Q: What does ML-r²SCAN+rVV10 give for Al(111) on top of orthorhombic perovskite-type LaScO3(100) (remark: this method failed a lab check)?
A: The separation work is 1.3 J m⁻².

Q: What does ML-r²SCAN+rVV10 give for Cd(0001) on Ti-ended Ti2SnC(0001) (211 MAX structure) (remark: this method failed a lab check)?
A: The separation work is 3.0 J m⁻².